LaTi2Be3CoSb2O15 (P-1) / ML-r2SCAN meta-GGA / compression modulus 188 GPa
C14H14Cl4O4 (R3m) / ML-r²SCAN+rVV10 / modulus of rigidity (G) 6 GPa
WS2 monolayer contacted by Ag(110) / ML-r²SCAN+rVV10 / Wad (unrelaxed) 0.7 J/m^2
Co2RhSi2 (111) (P4/mbm) / ML-r2SCAN meta-GGA / E_surf 2.0 J/m^2
Sc6Zn2CN (Fm-3m), neutral N vacancy, N-rich / ML-r2SCAN meta-GGA / E_f 4.9 eV
Sc2Ti3B4O18 (P21) / ML-HSE06 hybrid DFT / predicted Eg 3.5 eV
Ca3Zr3TaMo5C12 (P-43m) / ML-r2SCAN meta-GGA / plasma frequency 2.7 eV
Mo9Mn3C4 (P63/mmc) / ML-GGA-PBEsol / compression modulus 291 GPa
Ba3Pt (021) (Cmcm) / ML-r2SCAN meta-GGA / electron work function 2.3 eV
TaVPt2 (Cmmm) / ML-r2SCAN meta-GGA / formation energy from the elements -0.7 eV atom⁻¹
β-AlGaO3/β-In0.5Al0.5GaO3 (substrate: β-Al0.75Ga1.25O3(−201)) / an ML model of a dielectric-dependent hybrid+SOC (remark: this method failed a lab check) / valence band offset Ev(first layer) − Ev(second layer) -0.7 eV
SbVO5 (P4/nmm) / ML-r2SCAN meta-GGA / high-frequency dielectric constant ε∞ (r2SCAN) 4.2
P4/mmm MnIr(101) on Fddd Ag2SeO4(001) / ML-r²SCAN+rVV10 with HSE06 band edges (remark: this method failed a lab check) / electron injection barrier 0.4 eV
amorphous Ga59Ti22Y19 oxide / an ML model of a learned potential / specific mass 4.5 g/cm3
Sr3O2S (P-3m1), (01-12) surface / ML-r²SCAN+rVV10 / E_vac − E_VBM 3.9 eV
CrZn5 (P-62m), (Cr_Zn + Zn_Cr) defect complex, charge: 0 / ML-r2SCAN meta-GGA / energy cost of swapping two nearby atoms 0.3 eV
WP2 (C2/m), (001) surface / ML-r2SCAN meta-GGA / electron work function 5.3 eV
In0.125Al0.875N/Cd0.0625Zn0.9375O on ZnO(0001) / ML-HSE06+SOC (remark: this method failed a lab check) / valence band offset Ev(first layer) − Ev(second layer) -0.5 eV
Si/Ga2Hf2O7 interface / ML-r²SCAN with hybrid band edges (remark: a learned potential made the glass; this method failed a lab check) / CBO (barrier for electrons) 0.7 eV
MgTiGa2P3 (R-3m) / ML-r2SCAN meta-GGA / formation energy from the elements -0.6 eV atom⁻¹
cubic ScSb(100) grown on hexagonal Re(0001) / ML-r²SCAN+rVV10 (remark: this method failed a lab check) / ideal work of separation (W_sep) 2.6 J/m^2
AlPd on amorphous SiO2 / ML-r2SCAN meta-GGA (remark: a learned potential made the glass) / W_sep (unrelaxed) 0.5 J/m^2
RhAgAs6 (C2/m) / ML-r2SCAN meta-GGA / predicted Eg 0.0 eV
Pnma LaFeO3(110) on F-43m ZnS(110) / ML-r²SCAN+rVV10 (remark: this method failed a lab check) / ideal work of separation (W_sep) 1.2 J/m^2